Estimates, from a fitted model

# ML-estimated total thermal conductivity [W/(m K)]
Yb3Pd3Sb4 [I-43d, cubic] = 3.38
AgY(MoO4)2 = 1.84
Zr0.2Ti0.8CoSb = 13.6
Ca2MnAl0.56Ga0.44O5 = 3.71
Ba10V6O25 = 1.91
CsCdI3 = 0.335
Y2Bi2Se4Cl2O9 = 1.22
LiY0.48Lu0.52F4 = 4.16